Calculated results with some random noise added

The strontium–titanium complex (Sr_{Hf}–Ti_{Hf}) in orthorhombic HfO2 (space group Pca21, no. 29) was studied in approximate DFT-HSE06 (remark: the host may rearrange around Sr_Hf–Ti_Hf(+1); the host may rearrange around Sr_Hf–Ti_Hf(0)), where its transition level ε(0/+) measured from the VBM equals 0.97 eV.